{"formula": "CsZr2N3 (cesium zirconium nitride)", "sg": "P6_3/mmc", "case": "temperature: 300 K", "xc": "ML-r2SCAN", "phonon thermal conductivity of the isotopically pure crystal [W/(m·K)]": 9.8}
{"formula": "Zn2GeS2", "sg": "Imm2", "case": "temperature: 300", "xc": "ML-r2SCAN", "direction-averaged phonon thermal conductivity of the isotopically pure crystal at room temperature from the Boltzmann transport equation with r2SCAN [W/(m·K)]": 16.5}
{"formula": "LaGaSe3 (lanthanum gallium selenide)", "sg": "C2/m", "case": "temperature: 300 K", "xc": "ML-r²SCAN+rVV10", "phonon thermal conductivity of the isotopically pure crystal [W/(m·K)]": 1.66}
{"formula": "Y3Zn2Cd2OF15", "sg": "P2_1", "case": "temperature: 300 K", "xc": "ML-r2SCAN", "phonon thermal conductivity of the isotopically pure crystal [W/(m·K)]": 1.77}
{"formula": "In5As3Se3", "sg": "Pmm2", "case": "temperature: 300 K", "xc": "ML-r²SCAN+rVV10", "phonon thermal conductivity of the isotopically pure crystal [W/(m·K)]": 3.4}
{"formula": "Bi2Te2S", "sg": "P2_1/m", "case": "temperature: 300 K", "xc": "ML-r²SCAN+rVV10", "phonon thermal conductivity of the isotopically pure crystal [W/(m·K)]": 0.76}
{"formula": "Cu2SiSe3", "sg": "Cc", "xc": "ML-r²SCAN+rVV10", "direction-averaged phonon thermal conductivity of the isotopically pure crystal at room temperature from the Boltzmann transport equation with r2SCAN [W/(m·K)]": 3.4}
{"formula": "LaHfInSe2O2", "sg": "Pmm2", "case": "at 300 K", "xc": "ML-r2SCAN", "phonon thermal conductivity of the isotopically pure crystal [W/(m·K)]": 2.13}